Machine-learning estimates, not calculations

At the ML-predicted HSE06 level, vanadium (V, which isn't a vacancy) on Si's site next to vanadium (V, which isn't a vacancy) on Si's site in 4H-SiC in P63mc shows a binding energy (positive if bound) for (vanadium_Si–vanadium_Si)⁺ from vanadium_Si⁰ + vanadium_Si⁺ of 0.33 eV.